| compound | symmetry | theory | result |
|---|---|---|---|
| ScBO3 | I41/a | ML-r²SCANh | electronic permittivity 3.76 |
| K₂Fe₆Cu₆Te₃S₁₀ | P6₃/m, no. 176 | ML-r²SCAN and r²SCAN+rVV10 | electronic permittivity 10.5 |
| FrCuVO4 | Pnma | ML-HSE06 | electronic permittivity 3.56 |
| Ca₄Mo₃S₉O | R3m, no. 160 | ML-r²SCAN | electronic permittivity by r2SCAN 8.2 |
| TlBrClF | I4̄m2, no. 119 | ML-r²SCAN | electronic permittivity by r2SCAN 4.25 |
| lutetium oxyfluoride | R3̄m, no. 166 | ML-HSE06 | electronic permittivity 3.15 |
| Sc₂Cu₂O₅ | C2/m, no. 12 | ML-HSE06 | electronic permittivity 4.67 |
| LuTl9Sb2S9 | P-1 | ML-HSE06, on the structure from r²SCAN+rVV10 | electronic permittivity in HSE06 9.1 |
| KCoO₂ | R3̄m, no. 166 | ML-r²SCAN | electronic permittivity by r2SCAN 5.58 |
| BaEr₂Se₄ | Pnma, no. 62 | ML-HSE06 | electronic permittivity 5.98 |
| BaAuGaO₄ | Pnna, no. 52 | ML-r²SCAN | electronic permittivity by r2SCAN 4.06 |
| Ba₂Zr₃S₈ | C2/m, no. 12 | ML-r²SCAN and r²SCAN+rVV10 | electronic permittivity 5.89 |